A machine-learned model estimated all of the following values to approximate the stated functional; they are not calculations or measurements. Some random noise has been added.

With exchange and correlation described by surrogate HSE06, the interstitial-to-cluster binding energy for interstitial vanadium bound to a monovacancy with four Bi substituted in its first shell in Ge (remark: all defects neutral) is 1.15 eV.
For a nearest-neighbor Se_Ge–O_i pair in zinc blende Si0.5Ge0.5 (ordered alloy), surrogate HSE06 gives the complex binding energy (positive means attraction) for neutral pair from neutral constituents as about 1.1 eV.
The vacancy-dopant cluster binding energy (amount by which the neutral cluster lies below all its isolated neutral parts) that surrogate HSE06 assigns to the dopant-decorated vacancy SC3V in diamond-cubic Ge (Fd-3m) is 2.91 eV.
Method: surrogate HSE06; property: E_bind (neutral defects, positive = bound); structure: a selenium dopant on a silicon site paired with the vanadium interstitial in zinc blende Si0.5Ge0.5 (ordered mixed crystal); value: 0.72 eV.
Surrogate HSE06 predicts the interstitial trapping energy for the ruthenium interstitial held at a vacancy whose nearest neighbours include four Zn in diamond-cubic germanium (Fd-3m, cubic) (remark: all defects neutral) to be 2.03 eV.
The short answer is that the surrogate HSE06 binding energy (positive if they attract) (between neutral defects) for the Au-Fe pair (Au<sub>i</sub>–Fe<sub>i</sub>) in diamond-cubic Ge is about 1.1 eV.
Evaluating the incremental interstitial binding energy for an interstitial ruthenium atom bound to a cluster of two B substituted next to a vacancy in α-germanium (remark: all defects neutral) with surrogate HSE06 gives about 4.3 eV.
Estimated binding energy (positive if they attract) (between neutral defects) for a pair made of vanadium incorporated on the germanium sublattice and interstitial palladium in zinc-blende SiGe (ordered alloy) (surrogate HSE06): 1.11 eV.
The value we adopt for the surrogate HSE06 binding energy for neutral pair from neutral constituents (energy released on pairing) of the aluminum interstitial complexed with the lithium interstitial in zinc-blende SiGe (ordered arrangement of the alloy atoms) is 0.8 eV.
For the binding energy of the complex for neutral defects (positive if bound) of Na_Ge-N_Si in zincblende Si0.5Ge0.5 (F-43m, ordered alloy), surrogate HSE06 yields 3.1 eV.
Our surrogate HSE06 estimate of the pair binding energy (energy released on pairing) for neutral defects for a Cd–N defect pair (Cd$_\text{Ge}$–N$_\text{i}$) in zincblende Si$_{0.5}$Ge$_{0.5}$ (ordered mixed crystal) is 1.7 eV.
System: an interstitial iron atom held at the Te2V complex in Si (remark: all defects neutral); functional: surrogate HSE06; stepwise interstitial binding energy: about 2.2 eV.
